Predictions of a model fitted to DFT for possibly hypothetical materials (not first-principles results):

* NaSbO3 (#148): ML-r2SCAN average LO phonon energy 65 meV
* monazite-type YPO4: ML-r2SCAN average LO phonon energy 61 meV
* BeAlGeP3 (P42/nmc): ML-r2SCAN average LO phonon energy 53 meV
* RbIO4 (I41/a): ML-r2SCAN average LO phonon energy 26 meV
* Ba2Zr4Mn5BeO16 (#14): ML-r2SCAN+U average LO phonon energy 59 meV
* BaVAs2O8 (#14): ML-r2SCAN average LO phonon energy 40 meV
* double perovskite Sr2LuSbO6 (#14): ML-r2SCAN average LO phonon energy 61 meV
* Ba2Ca2CN4 (Pbca): ML-r2SCAN average LO phonon energy 41 meV